| compound | theory | remark | VBO (Si₀.₇₁₈₇₅Ge₀.₂₈₁₂₅ − In₀.₅₆₂₅Al₀.₀₆₂₅Ga₀.₃₇₅P) [eV] |
|---|---|---|---|
| junction between Ge₀.₂₈₁₂₅Si₀.₇₁₈₇₅ and In₀.₅₆₂₅Al₀.₀₆₂₅Ga₀.₃₇₅P on Si(001) | ML-HSE06 + SOC | this method failed a lab check | 0.2 |